* Cd2Mg2PTeSBr (Pc, No. 7): ML-DD-r²SCANH with spin-orbit coupling estimated electronic band gap 2.86 eV